Estimates, from a fitted model

Columns: ML-estimated band-gap energy [eV]; ML-estimated Young's modulus [GPa]; ML-estimated highest optical phonon frequency [cm⁻¹]
InN5Zn2Zr2, 2.39 210 696
Be3Cd4O12SSi3, 4.58 130 1020
CaO3W, 0.59 220 729
Ba3Ga6K2S19Si3, 3.77 51 556
dipotassium diselenide, 1.70 23 248
Rb2AgBi3Se6, 0.68 43 169
Ba3Dy2S16V4, 1.64 46 489
Sr0.97Ca0.03TiO3, 3.22 270 629